Properties predicted by machine learning for real and hypothetical materials (not simulated directly):

When Cs3AgSe2 in R-3c is calculated with ML-r²SCAN and r²SCAN+rVV10, the static permittivity is 6.43. When the SbYO3(100) surface in #118 (from the bulk band edges) is calculated with ML-r²SCAN+U, the ionization energy is 5.40 eV. When ZnIn2NiPt12 in #157 is calculated with ML-r2SCAN, the plasma frequency is 3.95 eV. When a rhombohedral BaTiO3(11-20)/CdZnTe2(100) [zincblende (110)] heterostructure, lattice match 2 is calculated with ML-r²SCAN+rVV10 with HSE06 band edges, the valence offset (film less substrate) is -2.73 eV. We ran an ML model of a dielectric-dependent hybrid with spin–orbit coupling on the Pb0.5Sr0.5HfO3/SrGeO3 heterojunction grown on LaAl0.25Sc0.75O3(001) (remark: this method failed a lab check) and found that its hole barrier from the first layer into the second is 0.67 eV. We ran ML-r²SCAN+rVV10 on Sr3SiO(100) covered by Al(111) (remark: this method failed a lab check) and found that its work of separation is 1.02 J/m². We ran ML-r2SCAN on the C2H8I2N4S2(001) surface in #15 and found that its ionization energy is 5.79 eV. When crystalline Ir3ZrC4 on amorphous Al2O3 with 7 O/nm² between them is calculated with ML-r2SCAN (remark: a learned potential made the glass), the unrelaxed work of separation is 1.97 J/m².